| compound | space group | theory | predicted least direct gap [eV] |
|---|---|---|---|
| Sr$_2$CrAsO$_6$ | I4/m | ML-HSE | 3.22 |
| Cu2ZnSiO3S | Cm | ML-GW (G₀W₀@r2SCAN) | 2.39 |
| Mg3Sn2O7 | I4/mmm | ML-GW (G₀W₀@r2SCAN) | 4.65 |
| BeCdAg$_4$Sn$_2$Te$_2$S$_6$ | Cm | ML-HSEsol | 1.17 |
| Al$_3$GaSiC$_4$ | P6$_3$/mmc | ML-HSE | 2.60 |
| C$_7$H$_{14}$F$_2$N$_6$OP$_2$ | P$\bar{1}$ | ML-HSE | 5.06 |
| TiGe$_{11}$N$_{16}$ | Pm | ML-HSE | 3.62 |
| Rb$_3$LuF$_6$ | P$\bar{1}$ | ML-r²SCAN | 6.31 |